# Learned estimates of DFT results for possibly hypothetical materials (not calculations)

Calculations on Zr3Fe9HgC2 in C2/c with ML-r²SCAN yield a resistivity at 300 K of 77 μΩ cm.

Calculations on a bilayer of AlS with ML-r2SCAN+rVV10 (remark: this method failed a lab check) yield a work of separation of 0.23 J/m².

Calculations on a-W0.58Co0.06B0.36 with ML-r²SCAN (remark: a learned potential made the glass) yield a density of 15.7 g/cm³.

Calculations on RhPdAuSn in Pmmm with ML-r²SCAN yield a bulk modulus of 177 GPa.

With ML-HSE, we obtain for La on Ca's site in Ca3Al3NbSi2O14 in P321 (remark: further charges may be stable) a transition level above valence band (+1/0) of 4.5 eV.

With an ML model of a learned potential, we obtain for non-crystalline As0.18Sb0.09Te0.1Se0.31S0.32 a density of 4.0 g/cm³.

Calculations on Sr5IrScN2 in P4/mmm with ML-r2SCAN+rVV10 yield an estimated band gap of 0.0 eV.

With ML-r2SCAN+rVV10, we obtain for Ta3V3RhW5 in R3m a formation energy of -0.2 eV/atom.

Calculations on AgAlS2(101) (I-42d) grown on PtP2(100) (Pa-3) with ML-r2SCAN+rVV10 with HSE06 band edges yield a valence offset (film less substrate) of -0.7 eV.

Calculations on the (213) surface of PrIr2Rh2 in I4/mmm with ML-RPBE yield an adsorption energy of C by RPBE of 1.2 eV.

With ML-r²SCAN, we obtain for Fe-doped Ag at 550 K a free energy of segregation to grain boundaries of -0.1 eV.

Calculations on Fm-3m KF(100) on Fddd RuAl2(001) with ML-r2SCAN+rVV10 with HSE06 band edges yield a valence offset (film less substrate) of -6.2 eV.